ML estimates for possibly hypothetical materials (not calculations):

crystal  theory  remark  E_v(In0.5Ga0.5P) - E_v(In0.6875Al0.3125P) [eV]
In0.5Ga0.5P/In0.6875Al0.3125P on ZnTe(110)  ML-HSE06 + spin-orbit coupling  this method failed a lab check  0.20